Estimated by a model fitted to DFT

Calculations on Ir (100) deposited on CdZnTe2 (100) [zincblende (110)] with ML-predicted r2SCAN+rVV10 (remark: this method failed a lab check: work of separation) yield a work of separation per unit area of 2.3 J/m^2.